orthorhombic La2 O7 Pb1 Po1(131) (space group Ama2) was studied in ML-DFT (r2SCAN), where its surface energy γ equals 0.74 J/m^2.